Properties predicted by machine learning for materials that may not exist (not first-principles results)

Q: What does ML-r2SCAN give for FeMoAs2 in P2_1/m?
A: The plasma frequency ωp is 2.42 eV.

Q: What does ML-r2SCAN give for MnAg2Mg2 in C2/m?
A: The plasma frequency ωp is 5.31 eV.

Task: estimate the ML-r2SCAN result for ScMnRuSi2 in F-43m.
Answer: plasma frequency ωp 3.16 eV

Task: estimate the ML-r2SCAN result for Sn3GaY2 in Cmmm.
Answer: plasma frequency ωp 5.12 eV